{"compound": "ZrIr2/InAlAs2(001)", "method": "ML-r²SCAN", "interface energy [J/m²]": 0.76}
{"compound": "In13Ge22Se65 glass", "method": "ML-r2SCAN with HSE06's shift", "remark": "a learned potential made the glass; this method failed a lab check", "estimated Tauc gap [eV]": 1.55}
{"compound": "79.5ZnO·13.3Al2O3·7.2In2O3 glass", "method": "ML-r2SCAN+rVV10", "remark": "a learned potential made the glass", "Young's modulus [GPa]": 100}
{"compound": "Ge32H34N4O10", "space_group": "P-1", "method": "ML-r2SCAN+rVV10", "formation energy [eV/atom]": -0.34}
{"compound": "AgInS2(101)/RuSb2(010) heterojunction", "method": "ML-r2SCAN+rVV10 with HSE06 band edges", "valence offset (film less substrate) [eV]": -0.48}
{"compound": "CdZn3Si4P8", "space_group": "P-4", "method": "ML-r2SCANh", "electronic permittivity": 8.9}
{"compound": "F3In2Sb2", "space_group": "Immm", "system": "(001) face", "method": "ML-r²SCAN", "work function [eV]": 4.24}
{"compound": "R-3m Bi(01-12) on Pna21 ZnSiN2(120)", "method": "ML-r2SCAN+rVV10", "remark": "this method failed a lab check", "work of separation [J/m²]": 0.92}